# ML estimates for known or invented materials (not calculations)

[ML-r2SCAN] La5Ge2Mo2C3 (Cm): volume magnetization μ0M = 0.026 T